# Surrogate-model predictions

cubic InCo4SnB4 (indium cobalt tin boride) [F-43m], In–Co antisite pair, charge: 0 / ML-DFT (r2SCAN) / energy to exchange two nearby atoms 3.1 eV
rhombohedral LaInO3 (lanthanum indium oxide) [R-3c], In–La antisite pair, charge: 0 / ML-DFT (r2SCAN) / energy to exchange two nearby atoms 2.1 eV
PbSi3C4 [P-43m], C and Pb on each other's sites, charge: 0 / ML-DFT (r2SCAN) / energy to exchange two nearby atoms 4.9 eV
orthorhombic CdHgS2 (cadmium mercury sulfide) [Pmc21], Cd–Hg antisite pair, charge: 0 / ML-DFT (r2SCAN) / energy to exchange two nearby atoms 0.0 eV
triclinic AlIn7Sn12O36 (aluminum indium tin oxide) [P-1], In–Sn antisite pair, charge: 0 / ML-DFT (r2SCAN) / energy to exchange two nearby atoms 0.1 eV
orthorhombic Mg4ScInCoAu [Cmmm], Co–In antisite pair, charge: 0 / ML-DFT (r2SCAN) / energy to exchange two nearby atoms 0.5 eV
tetragonal MgGa2GeN4 [I-42m], Ga–Mg antisite pair, charge: 0 / ML-DFT (r2SCAN) / energy to exchange two nearby atoms 0.5 eV
HfMo2O8 [P-31c], Hf and Mo on each other's sites, charge: 0 / ML-r2SCAN+rVV10 / energy to exchange two nearby atoms 3.2 eV
orthorhombic La-Pt-In compound LaPtIn2 [Cmcm], In–Pt antisite pair, charge: 0 / ML-DFT (r2SCAN) / energy to exchange two nearby atoms 1.1 eV
hexagonal GaP (gallium phosphide) [P63mc], Ga–P antisite pair, charge: 0 / ML-DFT (r2SCAN) / energy to exchange two nearby atoms 2.9 eV
SnIr2O7 [C2221], Sn and Ir on each other's sites, charge: 0 / ML-DFT (r2SCAN) / energy to exchange two nearby atoms 0.7 eV
orthorhombic Sc-Pd-Cu compound ScPdCu [Cmcm], Pd–Cu antisite pair, charge: 0 / ML-DFT (r2SCAN) / energy to exchange two nearby atoms 0.4 eV
tetragonal Pm2Ni3OsGe4 (promethium nickel osmium germanide) [P-4m2], Ni–Os antisite pair, charge: 0 / ML-DFT (r2SCAN) / energy to exchange two nearby atoms 0.0 eV
CaZr4(AsO4)6 [R-3], Ca and Zr on each other's sites, charge: 0 / ML-DFT (r2SCAN) / energy to exchange two nearby atoms 2.9 eV
trigonal CaGa2Se4 (calcium gallium selenide) [P-3m1], Ca–Ga antisite pair, charge: 0 / ML-r2SCAN+rVV10 / energy to exchange two nearby atoms 1.1 eV
tetragonal ScRe4Ge2 (scandium rhenium germanide) [P42/mnm], Re–Sc antisite pair, charge: 0 / ML-DFT (r2SCAN) / energy to exchange two nearby atoms 3.2 eV